Compound & Symmetry & System & Method & Remark & Result \\
\hline
BeCN2 & I-42d & Li on Be's site & ML-DD-RSH-CAM & further charges may be stable & (-/0) thermodynamic transition level above the valence band edge 1.65 eV \\
RbAmS2 & R-3m & - & ML-r2SCAN+rVV10 & - & predicted bandgap 0.00 eV \\